Estimated by a model fitted to DFT

formula, space group, case, theory, remark, result
polar orthorhombic HfO2, -, Sn at a Hf site next to a V_Hf vacancy, ML-estimated HSE06, -, "binding energy, neutral complex from neutral partners 0.3 eV"
4H-SiC, P63mc, Mn_Si-Na_C pair, estimated HSE06, shallow levels aren't counted, ε(+3/+2) − E_V 0.16 eV